Estimated by a model fitted to DFT

- LaGa₂(101̄1)/Ti₂AlC(0001): ML-estimated r2SCAN+rVV10 work of separation per unit area 2.96 J m⁻²
- ScGe(010)/Fe₃Al(110): ML-estimated r2SCAN+rVV10 work of separation per unit area 2.77 J m⁻²
- W₅Si₃(101)/Pb(111): ML-estimated r2SCAN+rVV10 work of separation per unit area 2 J m⁻²
- cubic CdS(110)/tetragonal PbTiO₃(100): ML-estimated r2SCAN+rVV10 work of separation per unit area 0.77 J m⁻²
- Ca₃WO₆(001)/NaErS₂(101̄4): ML-estimated r2SCAN+rVV10 work of separation per unit area 1.36 J m⁻²
- Y₂C(101̄4)/AlN(112̄0): ML-estimated r2SCAN+rVV10 (remark: this method failed a lab check: work of separation) work of separation per unit area 3.07 J m⁻²
- Fm-3m CoSi2(110) on R-3 La4Ti3O12(10-14): ML-estimated r2SCAN+rVV10 (remark: this method failed a lab check: work of separation) work of separation per unit area 1.06 J m⁻²
- Ta(110)/orthorhombic SrZrO₃(010): ML-estimated r2SCAN+rVV10 (remark: this method failed a lab check: work of separation) work of separation per unit area 1.95 J m⁻²
- Pnma PtSi(100) on Cmcm ZrSi2(010): ML-estimated r2SCAN+rVV10 work of separation per unit area 3.63 J m⁻²
- NbSb₂(201̄)/Ag(110): ML-estimated r2SCAN+rVV10 work of separation per unit area 1.54 J m⁻²
- ScAlO₃(001)/MgPdF₆(011̄2): ML-estimated r2SCAN+rVV10 work of separation per unit area 1.45 J m⁻²
- Nb₅B₆(010)/TaN(101̄0) [P6̄m2]: ML-estimated r2SCAN+rVV10 work of separation per unit area 3.76 J m⁻²
- Au(110)/Rb₂TeCl₆(111): ML-estimated r2SCAN+rVV10 (remark: this method failed a lab check: work of separation) work of separation per unit area 0.41 J m⁻²
- BaSb₂O₆(112̄0)/PtF₄(010): ML-estimated r2SCAN+rVV10 work of separation per unit area 1.27 J m⁻²
- Bi₃Se₄(0001)/LiBr(110): ML-estimated r2SCAN+rVV10 (remark: this method failed a lab check: work of separation) work of separation per unit area 0.21 J m⁻²
- Pbcn W2C(010) on R-3c RhF3(01-12): ML-estimated r2SCAN+rVV10 (remark: this method failed a lab check: work of separation) work of separation per unit area 3.25 J m⁻²
- P6/mmm VB2(10-11) on Cmce CoGe2(201): ML-estimated r2SCAN+rVV10 work of separation per unit area 2.85 J m⁻²
- Zr₅Al₃C(0001)/NiAl(110): ML-estimated r2SCAN+rVV10 work of separation per unit area 3.2 J m⁻²
- AlB2-type YSi₂(112̄0)/Au(110): ML-estimated r2SCAN+rVV10 work of separation per unit area 2.52 J m⁻²
- NbGa₃(001)/TlAgTe(100): ML-estimated r2SCAN+rVV10 (remark: this method failed a lab check: work of separation) work of separation per unit area 1.11 J m⁻²
- V₃B₂(110)/Cs₂HgO₂(001): ML-estimated r2SCAN+rVV10 (remark: this method failed a lab check: work of separation) work of separation per unit area 0.59 J m⁻²
- Ir(111)/ZrO₂(001) (tetragonal zirconia structure): ML-estimated r2SCAN+rVV10 (remark: this method failed a lab check: a work of adhesion's change between two substrates) interface separation energy 1.44 J m⁻²
- Pm-3m Po(100) on P63mc CdSe(11-20): ML-estimated r2SCAN+rVV10 (remark: this method failed a lab check: work of separation) work of separation per unit area 0.4 J m⁻²
- TbZn(100)/Ni₃C(112̄3): ML-estimated r2SCAN+rVV10 work of separation per unit area 4.3 J m⁻²